{"formula": "cubic Pd3F", "sg": "Pm-3m, cubic", "xc": "ML-r2SCAN", "reflectivity for light of wavelength 550 nm [%]": 54}
{"formula": "monoclinic RbZrVMoF11", "sg": "P2_1, monoclinic", "xc": "ML-r²SCAN+U and HSE06", "electronic part of the polarisability (α_el) [Å³ per formula unit]": 16}
{"formula": "orthorhombic Na2YSnSe4", "sg": "Pmn2_1, orthorhombic", "case": "antisite tin on the yttrium sublattice, in the growth that favours it most", "xc": "ML-r²SCAN with HSE06 band edges", "remark": "further charges may be stable", "formation energy E_f of the defect with charge +2 for a Fermi level at the top of the valence band [eV]": 0.4}
{"formula": "InAlAs (68.75% In)/Zn0.3125Mg0.6875S0.875Te0.125 heterostructure (substrate: GaAs(110))", "xc": "ML-HSE06 + SOC", "predicted band gap E_g of Zn0.3125Mg0.6875S0.875Te0.125 [eV]": 3.2}